Estimates from a network trained on simulations (not first-principles results)

| Formula | Theory | Interfacial energy γ [J/m^2] |
|---|---|---|
| diamond(110) covered by NbSn2 | ML-DFT (r2SCAN) | 3.95 |
| Ge(100) covered by Pt3Te4 | ML-DFT (r2SCAN) | 0.44 |
| SiGe(110) covered by Mg3La | ML-DFT (r2SCAN) | -0.43 |
| GaN(10-10) covered by PdSn4 | ML-DFT (r2SCAN) | 1.31 |
| AlGaN2(000-1) covered by VAu2 | ML-DFT (r2SCAN) | 1.47 |
| Si(110) covered by HfSn, with S segregated at the interface | ML-DFT (r2SCAN) | 0.11 |
| InGaAs2(001) covered by Cu2Sb | ML-DFT (r2SCAN) | 0.58 |
| O-terminated diamond(110) covered by ZrRu2 | ML-DFT (r2SCAN) | -1.82 |